Estimated by a model fitted to DFT

Crystal & Method & Work per unit area to separate the interface into two free surfaces [J/m^2] \\
\hline
P-4m2 AlInP2(100) [zincblende (110)] on C2/c ZrMo2O8(001) & estimated r²SCAN+rVV10 & 0.76 \\
Fdd2 PtF4(010) on P4/nmm PbClF(001) & estimated r²SCAN+rVV10 & 0.27 \\
C (110) [Fd-3m] on an Ar (111) [Fm-3m] substrate & estimated r²SCAN+rVV10 & 0.22 \\
SrO (100) [Fm-3m] on a Cs2S (100) [Pnma] substrate & estimated r²SCAN+rVV10 & 0.3 \\